Estimates for ideal, clean interfaces

crystal  functional  remark  work per unit area to separate the interface into two free surfaces [J/m2]
cubic TaIr3(100)/hexagonal Ti(10-10) interface  ML-predicted r2SCAN+rVV10  -  5.99
TiSi2(021) (Cmcm)/cubic ScB12(110) interface  ML-predicted r2SCAN+rVV10  -  2.92
tetragonal YSi2(101)/monoclinic AlNbO4(20-1) interface  ML-predicted r2SCAN+rVV10  this method failed a lab check: work of separation  1.04
Pm-3n Mo3Ga(100) on Fm-3m Ag(111)  ML-predicted r2SCAN+rVV10  -  2.79
C2 Ni5Ge3(100) on Fd-3m Si(111)  ML-predicted r2SCAN+rVV10  this method failed a lab check: work of separation  3.3
cubic NdSe(100)/cubic GeTe(100) interface  ML-predicted r2SCAN+rVV10  this method failed a lab check: work of separation  1.17
Pm-3m HfRu(110) on Fm-3m Co(110)  ML-predicted r2SCAN+rVV10  -  3.87
hexagonal Ho(0001)/palmierite-type Sr3V2O8(0001) interface  ML-predicted r2SCAN+rVV10  this method failed a lab check: work of separation  1.32
cubic LaSn3(100)/cubic RuAl(110) interface  ML-predicted r2SCAN+rVV10  -  2.82
P-62m Pd2Si(10-10) on R-3m NaScO2(0001)  ML-predicted r2SCAN+rVV10  this method failed a lab check: work of separation  0.76
cubic HfRu(110)/cubic CdTe(111)A interface  ML-predicted r2SCAN+rVV10  this method failed a lab check: work of separation  1.65
orthorhombic Pd3S(001)/body-centered tetragonal In(110) interface  ML-predicted r2SCAN+rVV10  -  2.62
Pnnm NiSb2(110) on I4mm BaSrTi2O6(100) [perovskite (110)]  ML-predicted r2SCAN+rVV10  this method failed a lab check: work of separation  0.81
TiSi2(111) (Fddd)/hexagonal MgB2(10-10) interface  ML-predicted r2SCAN+rVV10  -  3.08
C15 ScNi2(111)/tetragonal HfSiS(001) interface  ML-predicted r2SCAN+rVV10  -  1.89
tetragonal PaAs2(001)/tetragonal Zr5Te4(110) interface  ML-predicted r2SCAN+rVV10  -  1.09